{"formula": "LiSrF3", "sg": "Pm-3m", "xc": "ML-DFT (r2SCAN)", "electron polaron binding energy [meV]": 249}
{"formula": "TiOSe", "sg": "P21/m", "xc": "ML-r2SCAN+rVV10", "density of states effective mass of holes [m_0]": 1.12}
{"formula": "Ti2Ni3IrSi4", "sg": "P-4m2", "xc": "ML-DFT (r2SCAN)", "C33 [GPa]": 294}
{"formula": "orthorhombic HgAs₂", "sg": "Pna2₁", "xc": "ML-DFT (r2SCAN)", "absolute hydrostatic piezoelectric constant dh [pC/N]": 1.45}
{"formula": "orthorhombic Ca₂CdTeSe₂(110)", "sg": "Cmc2₁", "case": "from the bulk band edges", "xc": "ML-hybrid DFT (HSE06)", "E_vac − E_CBM [eV]": 3.04}
{"formula": "monoclinic Pt₇VO₁₆", "sg": "C2/m", "xc": "ML-r2SCAN+U+rVV10", "energy gain of the FM state over the most stable alternative spin configuration [meV per magnetic atom]": -4}
{"formula": "rhombohedral Cd₁₂Ge₄Te₉Se₃S₅", "sg": "R3m", "xc": "ML-r2SCAN+rVV10 and r2SCAN", "maximum shear piezoelectric response d_shear [pC/N]": 9.0}
{"formula": "rhombohedral Ba₂Ag₃SnSb₄", "sg": "R3m", "xc": "ML-r2SCAN+rVV10", "density of states at the Fermi energy including spin-orbit interaction [per eV per atom]": 0.217}
{"formula": "cubic LuNiSb (100)/trigonal La₂O₂Se (011̄1) interface, fit 2", "xc": "ML-r2SCAN+rVV10", "interfacial dipole [eV]": 1.06}
{"formula": "Zr23.2Hf7.4Y4.6O58.3N6.5 glass", "xc": "ML-r2SCAN+rVV10", "remark": "a learned potential made the glass", "mean nearest-neighbour bond distance [angstrom]": 2.160}
{"formula": "Si3PtO8", "sg": "R-3m", "xc": "ML-r2SCAN+U+rVV10", "average speed of sound [km s⁻¹]": 3.79}
{"formula": "rhombohedral ordered Rb₂K₀.₅Li₀.₅FeF₆", "sg": "R3̄m", "xc": "ML-r2SCAN+U", "width of the widest forbidden frequency range between phonon bands [cm⁻¹]": 66}
{"formula": "orthorhombic Ca(SO₂)₂(AsF₆)₂", "sg": "Fdd2", "xc": "ML-r2SCAN+U and HSE06", "ε_ion": 2.49}
{"formula": "orthorhombic La₂HfMn₃Co₃", "sg": "Imma", "xc": "ML-DFT (r2SCAN)", "r.m.s. Fermi speed [×10⁵ m/s]": 2.30}
{"formula": "trigonal NaMgCuRuF₇", "sg": "P3̄1c", "xc": "ML-r2SCAN+U and HSE06", "below-gap reflectance": 0.0516}
{"formula": "orthorhombic Zr₂Ni₃Th₃", "sg": "Pmmm", "xc": "ML-DFT (r2SCAN)", "D(EF) [per eV per atom]": 1.02}
{"formula": "Cu2MnTeO6", "sg": "P-1", "xc": "ML-r2SCAN shifted to the HSE06 gap", "maximum theoretical PV efficiency for a 0.5-micrometer-thick absorber (direct absorption only) [%]": 21.7}
{"formula": "orthorhombic Sr₄NiZn₃", "sg": "Pmm2", "xc": "ML-DFT (r2SCAN)", "Ranganathan–Ostoja-Starzewski anisotropy index": 0.78}
{"formula": "triclinic Cs₂Na₆Ru₃PtF₂₄", "sg": "P1", "xc": "ML-DFT (r2SCAN)", "energy separation to the next valence band of the same spin [eV]": 0.309}
{"formula": "monoclinic PdVF₅(001)", "sg": "C2/c", "xc": "ML-r2SCAN+U", "directionally averaged tensile surface stress [N/m]": -0.14}
{"formula": "rhombohedral Cs₃In₂Cl₉", "sg": "R3̄c", "xc": "ML-r2SCAN+rVV10", "F_vib(298 K) [meV/atom]": -49}
{"formula": "tetragonal Na₂(BH₄)Br", "sg": "I4₁/a", "xc": "ML-r2SCAN+rVV10 shifted to the HSE06 gap", "linear absorption coefficient (direct transitions, 589 nm) [per μm]": 0.0}
{"formula": "monoclinic C₁₄H₁₅N₃", "sg": "Cc", "xc": "ML-r2SCAN+rVV10", "dE_g/dP [meV/GPa]": -95}
{"formula": "monoclinic LiRuSe₂O₈", "sg": "C2/c", "xc": "ML-r2SCAN+U", "zone-center wavenumber νLO of the highest longitudinal mode [cm⁻¹]": 943}
{"formula": "K2TiHF7", "sg": "P21/m", "xc": "ML-r2SCAN with spin–orbit coupling", "valence-band spin splitting Δv [meV]": 0.00}
{"formula": "In21Fe3Pd4Pt2", "sg": "R3m", "xc": "ML-DFT (r2SCAN)", "Poisson's ratio": 0.337}
{"formula": "junction between Al₀.₉₃₇₅In₀.₀₆₂₅Sb and In₀.₀₆₂₅Al₀.₁₈₇₅Ga₀.₇₅As₀.₂₅Sb₀.₇₅, pseudomorphic on InAs(001)", "xc": "ML-HSE06 with spin–orbit coupling", "predicted band gap of In₀.₀₆₂₅Al₀.₉₃₇₅Sb [eV]": 1.35}
{"formula": "monoclinic Cr₄As₄Cl₂₁F₃", "sg": "P2₁/m", "xc": "ML-hybrid DFT (HSE06)", "below-gap reflectance": 0.083}
{"formula": "rhombohedral Nb₂In₃Ga₉B₃N₃", "sg": "R3m", "xc": "ML-DFT (r2SCAN)", "wavelength at the reflectance minimum [nm]": 544}
{"formula": "hexagonal Ag₆ZnSn", "sg": "P6/mmm", "xc": "ML-DFT (r2SCAN)", "ε2^inter(0.75 eV)": 58}
{"formula": "tetragonal ScZn₉Sb₂", "sg": "P4/mmm", "xc": "ML-DFT (r2SCAN)", "mass density [g/cm^3]": 6.86}
{"formula": "tetragonal Sr₃PdIn", "sg": "P4̄2₁m", "xc": "ML-DFT (r2SCAN)", "ε2^inter(1.25 eV)": 22.9}